# Values estimated by a neural network for known or invented materials

Calculations on AcGaF₆ [R-3m] with ML-GW (G₀W₀@r2SCAN) yield an estimated bandgap energy of 10.65 eV. With ML-HSE06, we obtain for Mg₅V₆Sb₁₅Pt₃Rh₁₀ [P-1] an estimated bandgap energy of 0.05 eV. With ML-HSE06, we obtain for Cs₃V₄InF₁₈ [P-4m2] an estimated bandgap energy of 3.29 eV. With ML-HSE06, we obtain for Cs₂GaPu₃O₁₂ [R-3m] an estimated bandgap energy of 2.22 eV. With ML-DD-r2SCANH with spin-orbit coupling, we obtain for CoTeO₃ [Pbca] an estimated bandgap energy of 3.86 eV. With ML-HSE06, we obtain for Ba₁₂InBi₄SbAsN [P2₁/c] an estimated bandgap energy of 0.80 eV. Calculations on C₂₄H₄₀N₂Ge₂ [P-1] with ML-HSE06 yield an estimated bandgap energy of 3.72 eV. Calculations on MgAlSbTe [R3m] with ML-HSEsol yield an estimated bandgap energy of 2.15 eV. Calculations on K₃SbIr₂O₉ [P-3m1] with ML-HSE06 yield an estimated bandgap energy of 0.00 eV. With ML-HSE06, we obtain for Hf2O3F2 [Immm] an estimated bandgap energy of 6.37 eV. Calculations on PbIn₂I₂ [P-3m1] with ML-HSE06 yield an estimated bandgap energy of 0.62 eV. With ML-HSE06, we obtain for NaBiSe₂ [Pmma] an estimated bandgap energy of 1.25 eV.